Learned estimates of DFT results for real and hypothetical materials (not first-principles results):

With ML-r²SCAN+rVV10, we obtain for a-(ZrO2)0.822(Ta2O5)0.111(SrO)0.067 (remark: a learned potential made the glass) a density of 6.04 g/cm³.
With ML-r2SCAN, we obtain for amorphous P85B15 (remark: a learned potential made the glass) a density of 3.22 g/cm³.
With ML-r²SCAN+rVV10, we obtain for amorphous In78Ni14Ge8 oxide (remark: a learned potential made the glass) a density of 6.61 g/cm³.
Calculations on amorphous Hf49Ge24Ga18Nb9 oxide with ML-r²SCAN+rVV10 (remark: a learned potential made the glass) yield a density of 6.96 g/cm³.
With ML-r²SCAN+rVV10, we obtain for amorphous Si85Te15 oxide (remark: a learned potential made the glass) a density of 2.77 g/cm³.
Calculations on amorphous Si59Y20Sr16Zr5 oxynitride with 32% N with ML-r²SCAN+rVV10 (remark: a learned potential made the glass) yield a density of 3.73 g/cm³.
Calculations on amorphous Ta73Bi14Ba13 oxide with ML-r²SCAN+rVV10 (remark: a learned potential made the glass) yield a density of 7.58 g/cm³.
With ML-r²SCAN+rVV10, we obtain for a-GeO1.333N0.444 (remark: a learned potential made the glass) a density of 4.20 g/cm³.
With ML-r²SCAN+rVV10, we obtain for amorphous W76Al24 oxynitride with 48% N (remark: a learned potential made the glass) a density of 7.37 g/cm³.
Calculations on a-(In2O3)0.562(ZnO)0.347(Ta2O5)0.091 with ML-r²SCAN+rVV10 (remark: a learned potential made the glass) yield a density of 6.94 g/cm³.
With ML-r²SCAN+rVV10, we obtain for amorphous Al76B15Si9 oxynitride with 33% N (remark: a learned potential made the glass) a density of 2.95 g/cm³.
With ML-r²SCAN+rVV10, we obtain for a-(Ta2O5)0.408(TiO2)0.592 (remark: a learned potential made the glass) a density of 6.32 g/cm³.
With ML-r2SCAN, we obtain for Co62B7P11C20 metallic glass (at.%) (remark: a learned potential made the glass) a density of 7.52 g/cm³.
With ML-r2SCAN, we obtain for a-Cu49Ti9N42 (at.%) (remark: a learned potential made the glass) a density of 5.46 g/cm³.
Calculations on amorphous Ti86Y14 oxide with ML-r²SCAN+rVV10 (remark: a learned potential made the glass) yield a density of 4.16 g/cm³.
Calculations on a-(In2O3)0.49(Bi2O3)0.3(Nb2O5)0.21 with ML-r²SCAN+rVV10 (remark: a learned potential made the glass) yield a density of 6.94 g/cm³.
With ML-r²SCAN+rVV10, we obtain for amorphous Si96B4 oxynitride with 40% N (remark: a learned potential made the glass) a density of 2.58 g/cm³.
Calculations on amorphous P35Sb16Si38Se11 with ML-r²SCAN+rVV10 (remark: a learned potential made the glass) yield a density of 3.64 g/cm³.
With ML-r²SCAN+rVV10, we obtain for a-(B2O3)0.402(Al2O3)0.173(BaO)0.299(HfO2)0.126 (remark: a learned potential made the glass) a density of 3.79 g/cm³.
Calculations on a-Nb12Te55Se33 (at.%) with ML-r²SCAN+rVV10 (remark: a learned potential made the glass) yield a density of 5.27 g/cm³.
Calculations on amorphous Sr48Sn32Zr20 oxide with ML-r²SCAN+rVV10 (remark: a learned potential made the glass) yield a density of 5.18 g/cm³.
With ML-r²SCAN+rVV10, we obtain for amorphous Ta44Bi21Ge21La14 oxide (remark: a learned potential made the glass) a density of 7.12 g/cm³.
With ML-r2SCAN, we obtain for Co36Fe29Nb21B14 metallic glass (at.%) (remark: a learned potential made the glass) a density of 8.18 g/cm³.
With ML-r²SCAN+rVV10, we obtain for amorphous Ti38Al33Hf29 oxide (remark: a learned potential made the glass) a density of 5.59 g/cm³.
Calculations on a-Ba24Sb41P10S25 (at.%) with ML-r²SCAN+rVV10 (remark: a learned potential made the glass) yield a density of 5.06 g/cm³.
Calculations on Co66Si14B16P4 metallic glass (at.%) with ML-r2SCAN (remark: a learned potential made the glass) yield a density of 7.61 g/cm³.
With ML-r²SCAN+rVV10, we obtain for a-Bi0.85Y0.15O1.206N0.196 (remark: a learned potential made the glass) a density of 7.76 g/cm³.
Calculations on amorphous Ni46Y25Sc19Ba10 oxynitride with 18% N with ML-r²SCAN+rVV10 (remark: a learned potential made the glass) yield a density of 5.14 g/cm³.
Calculations on a-Sb22Te20Se58 (at.%) with ML-r²SCAN+rVV10 (remark: a learned potential made the glass) yield a density of 5.18 g/cm³.
With ML-r²SCAN+rVV10, we obtain for a-(Ta2O5)0.493(TiO2)0.328(BaO)0.179 (remark: a learned potential made the glass) a density of 6.74 g/cm³.
Calculations on a-(Al2O3)0.284(HfO2)0.507(La2O3)0.209 with ML-r²SCAN+rVV10 (remark: a learned potential made the glass) yield a density of 6.43 g/cm³.
Calculations on a-Hf31Sb36Te17Se16 (at.%) with ML-r²SCAN+rVV10 (remark: a learned potential made the glass) yield a density of 8.08 g/cm³.